Calculated results with some random noise added

monoclinic HfO2 (space group P21/c), nearest-neighbour configuration of interstitial Li and the Hf vacancy / approximate HSE06 (remark: the atom fills the vacancy) / ε(-1/-3) − E_V: 2.13 eV